Predictions of a model fitted to DFT for materials that may not exist.

[ML-r2SCAN meta-GGA] hexagonal CaSeGa (30-32) surface [#189]: surface energy σ = 0.5 J/m²
[ML-r2SCAN meta-GGA] trigonal Y4PTeS2 [#156]: enthalpy of formation = -2.0 eV atom⁻¹
[ML-r2SCAN meta-GGA] a-ZrO2 covered by crystalline HfTaC2 (remark: a learned potential made the glass): unrelaxed W_sep = 2.2 J/m²
[ML-r²SCAN+rVV10] 1L arsenene contacted by Au(110): unrelaxed work of adhesion = 1.0 J/m²
[ML-r2SCAN meta-GGA] orthorhombic GaAu2Ca2 [#71]: plasma frequency = 4.7 eV
[ML-HSE06 hybrid DFT] rhombohedral Sr6CaZrB6O18 [#148], aluminum at the zirconium position (Al_Zr) (remark: further charges may be stable): transition level ε(0/−) measured from the VBM = 0.7 eV
[ML-r²SCAN+rVV10] Fm-3m NaCl(100)/Fm-3m KH(100) interface, coincidence cell 2 (remark: this method failed a lab check): work of separation per unit area = 0.2 J/m²
[ML-r2SCAN meta-GGA] rhombohedral ZnIr4Zr2Sc [#166]: plasma frequency = 4.4 eV
[ML-GGA-PBEsol] NiInGe [R3m], (0001) surface: work function φ = 4.2 eV
[ML-r²SCAN+rVV10] bilayer Mg(OH)2 (remark: this method failed a lab check): separation energy per unit area = 0.55 J/m²
[ML-r2SCAN meta-GGA] C6H8O2 [C2/m], neutral O vacancy, O-rich: formation energy E_f = 3.2 eV
[ML-r2SCAN meta-GGA] tetragonal Fe5Si2P (001) surface [#140]: r²SCAN adsorption energy of COOH = -1.4 eV
[ML-r²SCAN with HSE06 band edges] RhO2–6H-SiC(000-1) interface (remark: this method failed a lab check): electron injection barrier = 2.0 eV
[ML-HSE06 hybrid DFT] orthorhombic Ru2Lu7Cl2 [#43]: predicted band gap = 0.0 eV
[ML-r²SCAN+rVV10 with HSE06 band edges] film of Pnma Cr3C2(001) on F-43m BAs(100) (remark: this method failed a lab check): electron injection barrier = 1.3 eV
[ML-RPBE] GeIr6Pt [P4/mmm], (112) surface: ΔE_OH* (RPBE) = 0.5 eV